Estimates for ideal, clean interfaces

Fd-3m ZrMo2(100) on Fm-3m Pt(100) by ML-r2SCAN+rVV10 → work of separation W_sep 5.8 J/m^2
hexagonal CuS(0001)/orthorhombic OsP₂(010) interface by ML-r2SCAN+rVV10 (remark: this method failed a lab check: work of separation) → work of separation W_sep 1.3 J/m^2
Fm-3m TbAs(100) on P43212 ZnP2(001) by ML-r2SCAN+rVV10 (remark: this method failed a lab check: work of separation) → work of separation W_sep 0.8 J/m^2
SiC(110) (F-43m)/tetragonal CuPN₂(101) interface by ML-r2SCAN+rVV10 → work of separation W_sep 3.2 J/m^2
cubic KMgH₃(100)/tetragonal ZrO₂(001) interface by ML-r2SCAN+rVV10 → work of separation W_sep 0.4 J/m^2
cubic Ta(100)/hexagonal ZrTe(11-20) interface by ML-r2SCAN+rVV10 → work of separation W_sep 2.6 J/m^2
P-6m2 WC(11-20) on P63/mmc La(0001) by ML-r2SCAN+rVV10 → work of separation W_sep 3.3 J/m^2
cubic ScSe(100)/hexagonal NbAu₂(11-20) interface by ML-r2SCAN+rVV10 → work of separation W_sep 2.1 J/m^2
hexagonal YB₂(10-10)/hexagonal Cd(10-10) interface by ML-r2SCAN+rVV10 → work of separation W_sep 2.3 J/m^2
Pnma Pt2Ge3(100) on Fm-3m SnTe(110) by ML-r2SCAN+rVV10 (remark: this method failed a lab check: work of separation) → work of separation W_sep 1.4 J/m^2
cubic Ni₃Si(100)/cubic TaIr₃(100) interface by ML-r2SCAN+rVV10 → work of separation W_sep 5.7 J/m^2
cubic YZn(100)/tetragonal PtS(001) interface by ML-r2SCAN+rVV10 (remark: this method failed a lab check: work of separation) → work of separation W_sep 3.8 J/m^2
cubic LaPd₃(111)/cubic NdSe(100) interface by ML-r2SCAN+rVV10 → work of separation W_sep 1.7 J/m^2
tetragonal TiGa₃(101)/cubic BaS(100) interface by ML-r2SCAN+rVV10 (remark: this method failed a lab check: work of separation) → work of separation W_sep 0.8 J/m^2
tetragonal TiAl₃(001)/orthorhombic BaB₂Se₆(001) interface by ML-r2SCAN+rVV10 (remark: this method failed a lab check: work of separation) → work of separation W_sep 1.8 J/m^2
Im-3m W(100) on I4/mcm Ba3TiS5(001) by ML-r2SCAN+rVV10 (remark: this method failed a lab check: work of separation) → work of separation W_sep 1.3 J/m^2
orthorhombic HfSi₂(010)/tetragonal HfO₂(100) interface by ML-r2SCAN+rVV10 (remark: this method failed a lab check: work of separation) → work of separation W_sep 1.9 J/m^2
P42/mnm MgH2(100) on I-42m Cu2CdGeTe4(001) by ML-r2SCAN+rVV10 → work of separation W_sep 0.7 J/m^2
cubic Pd(111)/hexagonal Sc₅Ge₃(0001) interface by ML-r2SCAN+rVV10 → work of separation W_sep 4.3 J/m^2
P63/mmc Ti2AlN(10-10) on Fd-3m HfMo2(110) by ML-r2SCAN+rVV10 → work of separation W_sep 3 J/m^2
tetragonal HfSiS(001)/cubic TbMg(110) interface by ML-r2SCAN+rVV10 → work of separation W_sep 1.5 J/m^2
cubic Cu₃Au(100)/cubic YIr₂(110) interface by ML-r2SCAN+rVV10 → work of separation W_sep 3.6 J/m^2
cubic DyH₂(111)/tetragonal Cs₂HgO₂(001) interface by ML-r2SCAN+rVV10 (remark: this method failed a lab check: work of separation) → work of separation W_sep 0.4 J/m^2
F-43m BeSe(110) on R3m KNO3(11-20) by ML-r2SCAN+rVV10 → work of separation W_sep 0.5 J/m^2
F-43m InSb(100) on Pnma Ca3SiO(100) by ML-r2SCAN+rVV10 → work of separation W_sep 1.3 J/m^2
tetragonal TaRu(101)/tetragonal Pd₄S(100) interface by ML-r2SCAN+rVV10 → work of separation W_sep 4.6 J/m^2
cubic ZrIr₃(100)/hexagonal Nb₂GaC(0001) interface by ML-r2SCAN+rVV10 → work of separation W_sep 6.6 J/m^2
hexagonal Er(10-10)/tetragonal TiAlN₂(001) [rock salt (100)] interface by ML-r2SCAN+rVV10 → work of separation W_sep 2.7 J/m^2
Pt(001) on WSi₂(110) (molybdenum disilicide type) by ML-r2SCAN+rVV10 (remark: this method has passed no lab check, and failed one on pairs that react) → work of separation W_sep 4.8 J/m^2
cubic FeCo(110)/hexagonal Hf₅Ge₃(10-10) interface by ML-r2SCAN+rVV10 → work of separation W_sep 4.4 J/m^2
hexagonal Zn(0001)/cubic HfIr₃(100) interface by ML-r2SCAN+rVV10 → work of separation W_sep 4.1 J/m^2
P63/mmc V2AlC(0001) on Fm-3m Rb2PbCl6(111) by ML-r2SCAN+rVV10 (remark: this method failed a lab check: work of separation) → work of separation W_sep 2.8 J/m^2